1. Ba3Ge4P6 (space group No. 11), (10-1)-oriented surface: ML-r²SCAN+rVV10 ionization potential 3.00 eV